Predictions of a model fitted to DFT for known or invented materials.

[ML-r2SCAN meta-GGA] Ba3Mg3Se2O4 [P2221]: effective mass of electrons = 0.48 m0
[ML-r2SCAN+rVV10 with HSE06 band edges] NiAl(110) [Pm-3m]/ZnF2(101) [P42/mnm] (remark: this method failed a lab check): n-SBH = 1.38 eV
[ML-r2SCAN meta-GGA] Ba2Ir4Sn3Al [P-4m2]: ΔEf = -0.55 eV per atom
[ML-r2SCAN, quasi-harmonic to first order] Mn-Ga-Sn compound MnGa4Sn [F-43m]: direction-averaged linear expansion coefficient αL(300 K) computed with the r2SCAN functional = 24.2 ppm/°C
[ML-r2SCAN+rVV10] ordered GaSb0.5P0.5 [P-4m2]: average linear thermal expansivity at T = 300 K = 6.4 ppm/°C
[ML-r2SCAN with HSE06 band edges] VB2 on top of ZnO(10-10) (remark: this method failed a lab check): n-SBH = -0.08 eV
[ML-r2SCAN, quasi-harmonic to first order] ReOsW21C8 [Cm]: direction-averaged linear expansion coefficient αL(300 K) computed with the r2SCAN functional = 4.8 ppm/°C
[ML-r2SCAN+rVV10] As2Sn4Se7 [C2/m]: incompressibility = 33.1 GPa